two-layer As2SO6 | ML-r2SCAN+rVV10 (remark: this method failed a lab check) | work of separation 0.315 J/m²
two-layer ZrTeSe4 | ML-r2SCAN+rVV10 (remark: this method failed a lab check) | work of separation 0.274 J/m²
two-layer Cd(OH)2 | ML-r2SCAN+rVV10 (remark: this method failed a lab check) | work of separation 0.549 J/m²
two-layer ZrTe2 | ML-r2SCAN+rVV10 (remark: this method failed a lab check) | work of separation 0.323 J/m²
two-layer Sb2Se5 | ML-r2SCAN+rVV10 (remark: this method failed a lab check) | work of separation 0.303 J/m²
two-layer SbAsO3 | ML-r2SCAN+rVV10 (remark: this method failed a lab check) | work of separation 0.358 J/m²
two-layer WRhTe2 | ML-r2SCAN+rVV10 (remark: this method failed a lab check) | work of separation 0.395 J/m²
two-layer CuF(OH) | ML-r2SCAN+rVV10 (remark: this method failed a lab check) | work of separation 0.862 J/m²
bilayer AgIO3 | ML-r2SCAN+rVV10 (remark: this method failed a lab check) | work of separation 0.739 J/m²
two-layer TaFe2Te3 | ML-r2SCAN+rVV10 (remark: this method failed a lab check) | work of separation 0.340 J/m²
two-layer Nb3IrS8 | ML-r2SCAN+rVV10 (remark: this method failed a lab check) | work of separation 0.354 J/m²
two-layer NbRuS4 | ML-r2SCAN+rVV10 (remark: this method failed a lab check) | work of separation 0.373 J/m²
1T-Nb2AuS2 bilayer | ML-r2SCAN+rVV10 (remark: this method failed a lab check) | work of separation 0.451 J/m²
two-layer VTe2 | ML-r2SCAN+rVV10 (remark: this method failed a lab check) | work of separation 0.361 J/m²
two-layer ThTeO | ML-r2SCAN+rVV10 (remark: this method failed a lab check) | work of separation 0.343 J/m²
bilayer V2CuTe4 | ML-r2SCAN+rVV10 (remark: this method failed a lab check) | work of separation 0.400 J/m²
two-layer V2Se | ML-r2SCAN+rVV10 (remark: this method failed a lab check) | work of separation 0.489 J/m²
two-layer LaTe2 | ML-r2SCAN+rVV10 (remark: this method failed a lab check) | work of separation 0.358 J/m²
two-layer LuTe3 | ML-r2SCAN+rVV10 (remark: this method failed a lab check) | work of separation 0.391 J/m²
two-layer ZrNbS4 | ML-r2SCAN+rVV10 (remark: this method failed a lab check) | work of separation 0.328 J/m²
two-layer TaNi2Te2 | ML-r2SCAN+rVV10 (remark: this method failed a lab check) | work of separation 0.371 J/m²
two-layer TaMn2Te3 | ML-r2SCAN+rVV10 (remark: this method failed a lab check) | work of separation 0.333 J/m²
two-layer Nb2NiS6 | ML-r2SCAN+rVV10 (remark: this method failed a lab check) | work of separation 0.340 J/m²
two-layer Ti5P2Se4 | ML-r2SCAN+rVV10 (remark: this method failed a lab check) | work of separation 0.389 J/m²
two-layer Au2Te3O10 | ML-r2SCAN+rVV10 (remark: this method failed a lab check) | work of separation 0.583 J/m²
two-layer HfTe2 | ML-r2SCAN+rVV10 (remark: this method failed a lab check) | work of separation 0.310 J/m²
two-layer MnSb2Te4 | ML-r2SCAN+rVV10 (remark: this method failed a lab check) | work of separation 0.314 J/m²
bilayer Nb3TeCl7 | ML-r2SCAN+rVV10 (remark: this method failed a lab check) | work of separation 0.235 J/m²
two-layer Mn2BiTe2 | ML-r2SCAN+rVV10 (remark: this method failed a lab check) | work of separation 0.408 J/m²
two-layer MnCl2 | ML-r2SCAN+rVV10 (remark: this method failed a lab check) | work of separation 0.188 J/m²
bilayer AlCl2 | ML-r2SCAN+rVV10 (remark: this method failed a lab check) | work of separation 0.146 J/m²
two-layer TeAs2 | ML-r2SCAN+rVV10 (remark: this method failed a lab check) | work of separation 0.333 J/m²